{"formula": "Bi4(P2Se6)3", "sg": "P-1", "case": "Sb on Se's site", "xc": "ML-HSE06 hybrid DFT", "remark": "further charges may be stable", "donor level (1+/0) above Ev [eV]": 0.86}
{"formula": "SrSi7P10", "sg": "P1", "case": "P vacancy", "xc": "ML-r2SCAN with HSE06 band edges", "remark": "further charges may be stable", "donor level (1+/0) above Ev [eV]": 0.98}
{"formula": "Li2Mg5S6", "sg": "P42/nmc", "case": "Eu on Li's site", "xc": "ML-HSE06 hybrid DFT", "remark": "further charges may be stable", "donor level (1+/0) above Ev [eV]": 3.90}
{"formula": "palladium thiophosphate", "sg": "#164", "case": "sulfur-site arsenic", "xc": "ML-r2SCAN+rVV10 with HSE06 band edges", "remark": "further charges may be stable", "donor level (1+/0) above Ev [eV]": 0.61}